Estimates, from a fitted model

Each compound, then its ML-estimated modulus of compression [GPa]
CaReH$_{9}$, 29
Ti$_{0.5}$Ge$_{2.5}$Bi$_{3}$Se$_{10.5}$, 34
Al$_{0.95}$Ga$_{0.05}$Sb, 57
TiV$_{2}$S$_{7}$, 39
Mn0.91Fe0.09CoGe, 130
Re$_{7}$Ge$_{3}$, 280
hexagonal CoMnTe$_{3}$ [P6$_{3}$/mmc, No. 194], 50
IS$_{1.97}$, 10
Gd$_{3}$Co$_{5}$Ga$_{19}$, 100
dysprosium sesquiselenide, 71
Zr$_{0.97}$Hf$_{0.03}$C, 220
tetragonal MgBiO$_{2}$I [I4/mmm, No. 139], 45
hexagonal Zn$_{0.6}$Co$_{0.4}$S [P6$_{3}$mc, No. 186], 68
YCO$_{3}$F, 110
monoclinic YAgAs$_{2}$H$_{2}$O$_{8}$ [Cc, No. 9], 79
FeSe0.67S0.33, 38